# Learned estimates of DFT results (not calculations)

Calculations on K2TlCuCl6 (space group I4/m) with ML-r2SCAN+rVV10 yield a transverse sound velocity of 1.9 km s⁻¹.